ML-DFT (r2SCAN) gives Hf3Ga in Pm-3n a reflectance at a wavelength of 550 nm of 61.5 %. ML-r²SCAN+rVV10 predicts that CsRb2Bi in Fm-3m has an estimated minimum direct band gap with spin-orbit coupling of 0.58 eV. ML-DFT (r2SCAN) gives CaRhSi2 in Cmcm an average interband contribution to Im(ε) in the 800–2500 nm range of 24.4. ML-DFT (r2SCAN) predicts that RbCd3La(PO4)3F in P-3 (at 300 K) has a lattice part of the thermal conductivity along c of 1.10 W/m·K. ML-DFT (r2SCAN) gives Cr7Ir in P-3m1 a V/N of 13.0 A^3/atom. ML-r²SCAN+rVV10 predicts that C14H8AuB4O2 in P-1 has a net magnetization of 0.000 Bohr magnetons per atom. ML-r²SCAN with spin–orbit coupling predicts that RbBi in P2_1/c has a VB spin-splitting coefficient α of 0.0000 eV Å. ML-r²SCAN with HSE06 band edges gives Ni on Mg's site in MgNiSbS3 in P212121 (in the growth that favours it most) (remark: further charges may be stable) a formation energy (charge +1, Fermi level at VBM) of -0.16 eV. ML-DFT (r2SCAN) gives aluminum potassium sulfate in P3m1 an electron effective mass in the ab plane of 0.55 m0. ML-r²SCAN with spin–orbit coupling gives CsRb2AlBr6 in R3 a r2SCAN+SOC band gap of 4.12 eV. ML-DFT (r2SCAN) gives Ir4V9Al11 in Cmmm a density of 7.46 g/cm³. ML-r²SCAN+rVV10 predicts that ordered ZnGeP0.5As1.5 in C2 has an elastic constant C66 of 58.1 GPa.